Rough figures, taken from calculations and perturbed at random.

Evaluating the segregation energy per defect for a Σ19(331) grain boundary in Co with F at interstitial site 1 with approximate r2SCAN (Ansatz, grain ang: 14, mesh ang: 32, relaxed ang: 10) gives -2.5 eV.
For reference, the approximate r2SCAN (VASP, on a learned potential's structure, cutoff ev: 450, mesh ang: 32, semicore: True) segregation energy per defect for a Σ13(510) boundary in tungsten decorated with phosphorus at interstitial void 3 is about -2.28 eV.
Entry for a Mo Σ11(113) GB with one vacancy at the open site and one at the compressed site: approximate r²SCAN segregation energy per defect = -3.26 eV.
For a Σ5(310) grain boundary in Cu, second form, with O in hole 2, the segregation energy per defect expected from approximate r²SCAN is about -0.66 eV.
The segregation energy per defect for a Σ11(113) grain boundary in Rh with N in hole 1, according to approximate r²SCAN, is about -0.45 eV.
Turning to the W Σ9(114) GB + B (interstitial, site 1), the approximate r2SCAN (Ansatz, on a learned potential's structure, grain ang: 18, mesh ang: 45, relaxed ang: 11) segregation energy per defect amounts to -3.89 eV.
In approximate r2SCAN (VASP, on a learned potential's structure, cutoff ev: 450, mesh ang: 32, semicore: True), the segregation energy per defect associated with a Mo Σ3(111) grain boundary with C at interstitial site 1 (2-fold supercell) is about -2.14 eV.
What does approximate LDA (VASP, on a learned potential's structure, mesh ang: 32) give for the segregation energy per defect of Rh Σ3(111) with S_i at GB site 1? about -0.67 eV.
The approximate r2SCAN (Ansatz, relaxing) data give the segregation energy per defect for a Σ3 twist (110) grain boundary in Cu, second form, with S in hole 3 and its tight atom taken out as about -0.94 eV.
Turning to a Σ13(320) grain boundary in Ir with Cl for its roomy atom, the approximate r2SCAN (Ansatz, on a learned potential's structure, mesh ang: 24, spin orbit: True) segregation energy per defect amounts to about -3.4 eV.
Note that the approximate r²SCAN segregation energy per defect for the Ru (20-21) grain boundary with O at interstitial site 1 is about -1.25 eV.
Question: For a (10-13) grain boundary in Ru with S substituted at both the large- and small-volume sites (2× supercell), what is the segregation energy per defect in approximate r2SCAN (Ansatz, relaxing)? Answer: about -0.83 eV.
Based on approximate r2SCAN (Ansatz, on a learned potential's structure, coarse mesh), the segregation energy per defect for a Σ3 twist (110) grain boundary in Mo with S for its tight atom is estimated at -0.77 eV.
Property: segregation energy per defect; system: the Σ19(331) GB of Cu with O_i (site 1) + S_Cu (tight site); approximate r2SCAN (Ansatz, on a learned potential's structure, mesh ang: 32) value: about -0.90 eV.
The value we adopt for the approximate r2SCAN (Ansatz, on a learned potential's structure, grain ang: 13, mesh ang: 32, relaxed ang: 9) segregation energy per defect of a Σ13(134) iridium grain boundary with F substituted at the spacious site, N substituted at the compressed site and one C atom in interstitial void 3 is about -1.66 eV.
Next is a (10-15) grain boundary in Ru with O in hole 1, where approximate LDA (Quantum ESPRESSO, on a learned potential's structure) puts the segregation energy per defect at -2.49 eV.
For a Σ17(530) grain boundary in W with S at interstitial site 1 and Cl at the tight substitutional site, the approximate r2SCAN (Ansatz, relaxing) segregation energy per defect is -3.1 eV.
